# Values estimated by a neural network (not simulated directly)

Crystal, Method, Remark, Shift in threshold voltage [V]
a-SiO₂/a-HfO₂ interface with Po–Yb oxide interlayer (cation ratio 75:25), ML-DFT-r2SCAN, a learned potential made the glass; this method failed a lab check; the HfO2 is largely crystalline, -0.770
a-SiO₂/a-HfO₂ interface with Gd–Ag oxide interlayer (cation ratio 75:25), ML-DFT-r2SCAN, a learned potential made the glass; this method failed a lab check; the HfO2 is largely crystalline, -0.717
amorphous SiO2/HfO2 with an oxide layer of 50% Lu and 50% Nb, ML-DFT-r2SCAN, a learned potential made the glass; this method failed a lab check; the HfO2 is largely crystalline, -0.066
a-SiO₂/a-HfO₂ interface with Ca–Sc oxide interlayer (cation ratio 50:50), ML-DFT-r2SCAN, a learned potential made the glass; this method failed a lab check; the HfO2 is largely crystalline, -0.524